junction between In$_{0.125}$Al$_{0.25}$Ga$_{0.625}$P$_{0.125}$Sb$_{0.875}$ and In$_{0.1875}$Ga$_{0.8125}$Sb on a (001) Al$_{0.875}$Ga$_{0.125}$Sb substrate by ML-HSE06 with spin–orbit coupling (remark: this method failed a lab check) → barrier height for electrons going from In$_{0.125}$Al$_{0.25}$Ga$_{0.625}$P$_{0.125}$Sb$_{0.875}$ to In$_{0.1875}$Ga$_{0.8125}$Sb -0.18 eV
Zr2Ga4C5 (space group R-3m) by ML-r²SCAN → average linear thermal expansion coefficient at room temperature 7.1 ×10⁻⁶ K⁻¹
Ca3N2 (space group R3m) by ML-r²SCAN → estimated electronic band gap 1.30 eV
B4 Fe1 Ga12 Ge4 Mg3 O36 (space group Pm, monoclinic) by ML-r2SCAN+U → electron effective mass 0.40 m0
Ag2 Cd2 Hg1 (space group I4/mmm, tetragonal) by ML-r2SCAN+rVV10 → K$_{0}$ 81 GPa
BiScS3 (space group Pnma), neutral S vacancy, S-rich by ML-r²SCAN → E$_{form}$ 2.18 eV
Ge1 Pd2 Sm1 (space group P6$_{3}$/mmc, hexagonal), (10-10) surface plane by ML-r²SCAN → workfunction 3.95 eV
Sn1 Ti12 Zn3 (space group Fm-3m, cubic) by ML-r²SCAN → plasma energy ħω_p 1.93 eV
VIr/β-Ga$_{2}$O$_{3}$(-201) Schottky contact by ML-r2SCAN with HSE06 band edges (remark: this method failed a lab check) → n-SBH 0.03 eV
Fm-3m Pd(111) contact to Fm-3m RbCl(110), lattice match 4 by ML-r2SCAN+rVV10 with HSE06 band edges (remark: this method failed a lab check) → n-SBH 2.69 eV
amorphous Sb67Sc33 oxide by ML-HSE (remark: a learned potential made the glass) → estimated E$_{gap}$ (incl. tail states) 3.89 eV
Tl2UTa3O12 (space group R-3m) by ML-r²SCAN → electron effective mass 2.8 m0
Ir6 Mo1 Na1 (space group P-6m2, hexagonal) by ML-r²SCAN → shear modulus μ 132 GPa
As1 Ir1 Se1 (space group R-3, rhombohedral), Se antisite on the As site, in the growth that favours it most by ML-r2SCAN with HSE06 band edges (remark: further charges may be stable) → defect formation energy at mid-gap 0.40 eV
R-3m RbLuO$_{2}$(10-14) on P2$_{1}$3 PdGa(100) by ML-r2SCAN+rVV10 (remark: this method failed a lab check) → work of interfacial separation 0.99 J/m²
As1 Br2 Cl2 K1 O1 (space group C2, monoclinic) by ML-r2SCAN+rVV10 → electron effective mass 0.83 m0
As1 Sc2 Te2 (space group R-3m, rhombohedral) by ML-r2SCAN+rVV10 → shear modulus μ 15.4 GPa
crystalline WC/amorphous SiO$_{2}$ interface by ML-r²SCAN (remark: a learned potential made the glass; this method failed a lab check) → EWF 4.24 eV
Ca2Pd3Bi2 (space group C2/m) by ML-r²SCAN → estimated electronic band gap 0.00 eV
Co1 Fe1 Ru1 V1 (space group Pmmm, orthorhombic) by ML-r²SCAN → plasma energy ħω_p 4.71 eV
Zr3Fe2Nb3 (space group Cmcm) by ML-r²SCAN → E$_{form}$ 0.03 eV atom⁻¹
amorphous Ta52Si44Ti4 oxide by an ML model of a learned potential → dens. 4.64 g/cc
K0.5Na0.5NbO3/LaSc0.75Y0.25O3 on PbZr0.25Ti0.75O3(001) by an ML model of a dielectric-dependent hybrid with spin–orbit coupling (remark: this method failed a lab check) → barrier height for holes going from K$_{0.5}$Na$_{0.5}$NbO$_{3}$ to LaSc$_{0.75}$Y$_{0.25}$O$_{3}$ 0.05 eV
Cu2 Hf3 O8 (space group C2/m, monoclinic) by ML-r2SCAN+U → estimated electronic band gap 1.90 eV